Approximate values from a learned model for materials that may not exist:

ML-r²SCAN+U predicts that orthorhombic PdInF5 (space group Immm) has a hole eff. mass (c direction) of 3.1 m₀. ML-r2SCAN gives hexagonal Mn2Zn12Fe7MoO27 (space group P-6) an energy separation to the next valence band of the same spin of 0.006 eV. ML-HSE06 gives tetragonal AlGa2Ag3S6 (space group P-4m2) an estimated band gap with SOC of 2.07 eV. ML-r2SCAN predicts that tetragonal Co3BC3 (space group P4/mmm) has a reflectivity (450 nm) of 47.7 %. ML-r²SCAN shifted to the HSE06 gap predicts that rhombohedral KYMgSeS2 (space group R3m) has a double refraction for 589 nm light of 0.110. ML-r2SCAN predicts that cubic Nb3AuH3 (space group Pm-3n) has an imaginary part of the interband dielectric function at 5 eV of 8.16. ML-HSE06 gives monoclinic Sr2SnS4 (space group P21/m) an estimated band gap with SOC of 2.95 eV. ML-r²SCAN shifted to the HSE06 gap gives spinel CdCo2O4 a direct absorption edge (α = 1 μm⁻¹) of 3.76 eV.